Approximate values: calculated results with some random noise added.

The approximate HSE06 with spin–orbit coupling VBO (AlSb relative to InAs0.875Sb0.125) for an AlSb/InAs0.875Sb0.125 heterostructure, strained to GaSb (001) is about 0.04 eV.
The predicted VBO (KNb0.5Sb0.5O3 relative to BaTiO3) for KNb0.5Sb0.5O3/BaTiO3 on SrTiO3(001), using approximate dielectric-dependent hybrid with spin–orbit coupling, is -1.05 eV.
The approximate HSE06 with spin–orbit coupling number for the VBO (Al0.9375Ga0.0625As0.875Sb0.125 relative to Al0.1875Ga0.8125As0.75Sb0.25) of an Al0.9375Ga0.0625As0.875Sb0.125/Al0.1875Ga0.8125As0.75Sb0.25 heterostructure, strained to GaAs (001) is -0.61 eV.
Checked the approximate HSE06 with spin–orbit coupling VBO (In0.375Ga0.625Sb relative to Al0.0625Ga0.9375Sb) for an In0.375Ga0.625Sb/Al0.0625Ga0.9375Sb heterostructure, strained to Al0.0625Ga0.9375Sb (001) and got 0.3 eV.
The approximate HSE06 with spin–orbit coupling value of the VBO (In0.1875Al0.8125N relative to GaN) for an In0.1875Al0.8125N/GaN heterostructure, strained to GaN (0001) (remark: this method failed a lab check: barrier for holes) is about -0.1 eV.
The approximate dielectric-dependent hybrid with spin–orbit coupling VBO (LaInO3 relative to SrZrO3) for a LaInO3/SrZrO3 heterostructure, strained to PrScO3 (001) is 0.70 eV.
Within the approximate HSE06 with spin–orbit coupling approximation, the VBO (Si0.125Ge0.78125Sn0.09375 relative to Ge) for a Si0.125Ge0.78125Sn0.09375/Ge heterostructure, strained to Ge (001) takes the value about 0.1 eV.
Approximate HSE06 with spin–orbit coupling puts the VBO (GaSb relative to Al0.8125Ga0.1875As0.25Sb0.75) for a GaSb/Al0.8125Ga0.1875As0.25Sb0.75 heterostructure, strained to InAs (110) at 0.47 eV.
Here the VBO (In0.6875Ga0.3125P relative to Al0.75Ga0.25As) for an In0.6875Ga0.3125P/Al0.75Ga0.25As heterostructure, strained to In0.6875Ga0.3125P (001) is given by approximate HSE06 with spin–orbit coupling as -0.15 eV.
Turning to Al0.75Ga0.25As0.8125Sb0.1875/In0.1875Al0.8125As on InP(001), the approximate HSE06 with spin–orbit coupling VBO (Al0.75Ga0.25As0.8125Sb0.1875 relative to In0.1875Al0.8125As) amounts to 0.11 eV.
The VBO (In0.25Al0.75As0.75Sb0.25 relative to In0.25Al0.625Ga0.125As) for an In0.25Al0.75As0.75Sb0.25/In0.25Al0.625Ga0.125As heterostructure, strained to InP (001), according to approximate HSE06 with spin–orbit coupling, is about -0.03 eV.
The approximate dielectric-dependent hybrid with spin–orbit coupling number for the VBO (β-Al0.25In0.25Ga1.5O3 relative to β-AlGaO3) of a β-Al0.25In0.25Ga1.5O3/β-AlGaO3 heterostructure, strained to β-Ga2O3 (010) (remark: this method failed a lab check: barrier for holes) is about -0.05 eV.
